All results below come from a machine-learned surrogate that estimates what the named method would give; none is a calculation or measurement. Some random noise has been added.

Question: For the Cr_i defect sitting between the Pb film and the Ge(100) surface (remark: an idealized interface), what is the interfacial segregation energy (energy at the preferred interface site, taking the semiconductor interior as zero) in ML-r2SCAN? Answer: about -1.4 eV.
For a film of Ta(110) on AlN(11$\bar{2}$0) with 8.7 atoms/nm² of B at the interface (remark: not checked against measurements), the relaxed separation work (lower of the values for leaving the impurity on the film or on the substrate) expected from ML-r2SCAN is 2.7 J m-2.
With exchange and correlation described by ML-r2SCAN, the interfacial work of separation for the Cu(111)/Sc-terminated ScB$_{2}$(0001) interface with Mn impurities at 2.6e14 cm⁻² (remark: not checked against measurements) is about 3.48 J m-2.
Turning to an overlayer of Al(111) on Li$_{2}$O(111) with 4.8e14 B atoms per square centimetre at the buried interface (remark: not checked against measurements), the ML-r2SCAN relaxed work of separation (cost per unit area of detaching the film, with the impurity on the more favourable face) amounts to about 0.6 J m-2.
Our ML-HSE06 estimate of the binding energy (positive = bound) for neutral defects for interstitial Fe next to interstitial Ti in diamond cubic Si (Fd-3m) is 1.3 eV.
Using ML-HSE06, we find that the binding energy E$_b$ (neutral pair from neutral constituents, energy cost of separating the pair) for a H-on-Si substitution paired with a B-on-Ge substitution in zinc blende Si$_{0.5}$Ge$_{0.5}$ (F$\bar{4}$3m, cubic, ordered alloy) is 0.1 eV.
